Calculated results with some random noise added

## polar orthorhombic HfO2 in Pca21, C substituting for O with Ta on the Hf sublattice as its nearest neighbour
approximate HSE06 results
binding energy (positive if they attract) (C_O(-2) + Ta_Hf(-1) → C_O–Ta_Hf(-3)): 0.19 eV